Cd0.9375Zn0.0625Se/In0.9375Al0.0625As0.25P0.75, (001) orientation, at the in-plane lattice constant of Zn0.125Cd0.875Se | ML-HSE06 with spin–orbit coupling (remark: this method failed a lab check) | valence-band edge of Zn0.0625Cd0.9375Se above that of In0.9375Al0.0625As0.25P0.75 -0.52 eV
InP/AlAs, (110) orientation, at the in-plane lattice constant of Hg0.25Cd0.75S0.4375Se0.5625 | ML-HSE06 with spin–orbit coupling (remark: this method failed a lab check) | valence-band edge of InP above that of AlAs -0.07 eV
Al0.125In0.875As/AlSb0.375As0.625, (001) orientation, at the in-plane lattice constant of GaSb | ML-HSE06 with spin–orbit coupling (remark: this method failed a lab check) | valence-band edge of In0.875Al0.125As above that of AlAs0.625Sb0.375 -0.06 eV
Ge0.21875Si0.78125/In0.25Ga0.75As0.3125P0.6875, (001) orientation, at the in-plane lattice constant of GaP | ML-HSE06 with spin–orbit coupling (remark: this method failed a lab check) | valence-band edge of Si0.78125Ge0.21875 above that of In0.25Ga0.75As0.3125P0.6875 0.05 eV
Ga0.3125In0.6875As/In0.4375Ga0.5625As0.5625P0.4375, (001) orientation, at the in-plane lattice constant of GaSb | ML-HSE06 with spin–orbit coupling (remark: this method failed a lab check) | valence-band edge of In0.6875Ga0.3125As above that of In0.4375Ga0.5625As0.5625P0.4375 -0.01 eV
GaAs0.5625P0.4375/In0.1875Al0.8125As0.5625Sb0.4375 on GaAs(001) | ML-HSE06 with spin–orbit coupling (remark: this method failed a lab check) | valence-band edge of GaAs0.5625P0.4375 above that of In0.1875Al0.8125As0.5625Sb0.4375 -0.44 eV
In0.4375Ga0.5625As/Al0.25Ga0.75As0.9375P0.0625 on GaAs(001) | ML-HSE06 with spin–orbit coupling (remark: this method failed a lab check) | valence-band edge of In0.4375Ga0.5625As above that of Al0.25Ga0.75As0.9375P0.0625 0.33 eV
In0.1875Al0.125Ga0.6875As/Al0.375Ga0.625As0.8125P0.1875, (001) orientation, at the in-plane lattice constant of AlSb | ML-HSE06 with spin–orbit coupling (remark: this method failed a lab check) | valence-band edge of In0.1875Al0.125Ga0.6875As above that of Al0.375Ga0.625As0.8125P0.1875 0.10 eV
Ga0.75In0.25N/Ga0.8125In0.1875N, (10−10) orientation, at the in-plane lattice constant of ZnO | ML-HSE06 with spin–orbit coupling (remark: this method failed a lab check) | valence-band edge of In0.25Ga0.75N above that of In0.1875Ga0.8125N 0.01 eV
GaSb0.5As0.5/InP0.625As0.375, (001) orientation, at the in-plane lattice constant of In0.625Al0.375As | ML-HSE06 with spin–orbit coupling (remark: this method failed a lab check) | valence-band edge of GaAs0.5Sb0.5 above that of InAs0.375P0.625 0.59 eV
In0.75Ga0.25As0.4375P0.5625/In0.4375Ga0.5625As on GaAs(110) | ML-HSE06 with spin–orbit coupling (remark: this method failed a lab check) | valence-band edge of In0.75Ga0.25As0.4375P0.5625 above that of In0.4375Ga0.5625As -0.22 eV
GaSb0.875As0.125/Al0.875In0.125As, (001) orientation, at the in-plane lattice constant of In0.625Al0.375As | ML-HSE06 with spin–orbit coupling (remark: this method failed a lab check) | valence-band edge of GaAs0.125Sb0.875 above that of In0.125Al0.875As 1.04 eV